compound, space group, functional, εs
CaV2P2O8, P2/c, ML-r2SCAN+U and HSE06, 8.4